Estimated by a model fitted to DFT

| formula | space group | system | theory | migration barrier [eV] |
|---|---|---|---|---|
| 3C-SiC | F4̄3m | sulfur–vacancy pair moving on the carbon sublattice, doubly positive | surrogate r²SCAN | 5.09 |